Surrogate-model predictions

| compound | theory | remark | work of interfacial separation [J/m²] |
|---|---|---|---|
| InGaP2(112) [zincblende (110)] with a Sc5Ge3(10-10) overlayer | estimated r2SCAN+rVV10 | this method failed a lab check: work of separation | 2.2 |
| Pm-3n Nb3Sn(100) on P4/nmm AgLaOS(102) | estimated r2SCAN+rVV10 | this method failed a lab check: work of separation | 2.1 |
| ThNi2(10-10) with a FeCo(110) overlayer | estimated r2SCAN+rVV10 | - | 3.8 |
| rhombohedral GeTe(11-20) with a ZrSi2(001) overlayer | estimated r2SCAN+rVV10 | this method failed a lab check: work of separation | 1.2 |
| I4/mcm Ir3Si(001) on Fm-3m ErAs(100) | estimated r2SCAN+rVV10 | - | 3 |
| Fm-3m Rh(100) on Cmcm SrSn(001) | estimated r2SCAN+rVV10 | - | 2.7 |
| Li2Se(111) with a WC(10-11) overlayer | estimated r2SCAN+rVV10 | this method failed a lab check: work of separation | 1.3 |
| LaCd(100) with a MnIr(101) overlayer | estimated r2SCAN+rVV10 | - | 3 |